- Si61Sb39 glass: ML-r2SCAN+rVV10 (remark: a learned potential made the glass) E_form 0.2 eV atom⁻¹
- amorphous As38Ge35Te27: ML-r2SCAN+rVV10 (remark: a learned potential made the glass) E_form 0.1 eV atom⁻¹
- Sb14Te80Se6 glass: ML-r2SCAN+rVV10 (remark: a learned potential made the glass) E_form 0.1 eV atom⁻¹
- 71.4GeO2·20.5SiO2·8.1Ga2O3 glass: ML-r2SCAN+rVV10 (remark: a learned potential made the glass) E_form -2.0 eV atom⁻¹